Surrogate-model predictions for possibly hypothetical materials:

| compound | space group | theory | ρλ product along the best axis [×10⁻¹⁶ Ω m²] |
|---|---|---|---|
| Sr₆RhBi₂ | P6̄2m, #189 | ML-r²SCAN | 69 |
| LiMg₂SbP | Cm, #8 | ML-r²SCAN | 16.5 |
| La₂Gd₃Al₁₅Sn₁₅ | P4/mmm, #123 | ML-r²SCAN | 17.3 |
| Sc3CeS | P4/mmm | ML-r²SCAN | 21.6 |
| Mg₃Ni₁₂Cu | P4/mmm, #123 | ML-r²SCAN | 9.6 |
| Ba₃Ca | Immm, #71 | ML-r²SCAN | 46.1 |
| La₃Zn₃Ga₈ | Immm, #71 | ML-r²SCAN | 18.3 |
| SrPdCu₂ | Pmmn, #59 | ML-r²SCAN | 13.1 |
| Pt6Cu5In | Immm | ML-r²SCAN | 8.9 |
| Dy₂CoGa₈ | P4/mmm, #123 | ML-r²SCAN | 12.2 |
| ErPtBi | P63mc | ML-r²SCAN | 126 |
| TaMn2VSi6 | C2/m | ML-r²SCAN | 25.6 |
| SrAl5Zn3SiIr6 | I-4m2 | ML-r²SCAN | 17.4 |
| Mo2Zn3Ir | P63/mmc | ML-r²SCAN | 12.3 |
| Ta₃MnGa₂N₂ | C2, #5 | ML-r²SCAN | 17.6 |
| Ir₃In₄ | R3̄m, #166 | ML-r²SCAN | 11.3 |
| TbPdSb | P6₃/mmc, #194 | ML-r²SCAN | 43.1 |
| Sr₂MgNi₃Ge₄ | P4̄m2, #115 | ML-r²SCAN | 11.0 |
| Sr₂MgBi₉ | R3̄m, #166 | ML-r²SCAN | 17.1 |
| La2SbTe3 | P4/nmm | ML-r²SCAN | 21.3 |
| InGeBi₃ | P2₁/m, #11 | ML-r²SCAN | 19.5 |
| TaCrSn₄Ir₇Au₂ | I4mm, #107 | ML-r²SCAN | 21.3 |
| C₂Pt₃Li₅ | Ibam, #72 | ML-r²SCAN | 9.9 |
| MgSn₂Sb₂ | P3̄m1, #164 | ML-r²SCAN+rVV10 | 42.2 |